Compound & Functional & Remark & Result \\
\hline
WIr$_{3}$ contact on Ga$_{2}$AsP(110) & ML-r2SCAN with HSE06 band edges & this method failed a lab check & n-type Schottky barrier 0.90 eV \\
Al$_{2}$O$_{3}$ covered by Cd$_{3}$Ti, with 4.5 O/nm² at the interface & ML-r²SCAN & a learned potential made the glass; this method failed a lab check & EWF 4.31 eV \\
non-crystalline Zr–La–O–N (26.6 at.% Zr, 11.4 at.% La, 45.2 at.% O and 16.7 at.% N) & ML-r2SCAN+rVV10 & a learned potential made the glass & tensile modulus 116 GPa \\
non-crystalline GaAsTeSe (atomic ratio Ga:As:Te:Se = 26:44:6:24) & ML-r2SCAN+D3 & a learned potential made the glass & energy of formation per atom -0.24 eV/atom \\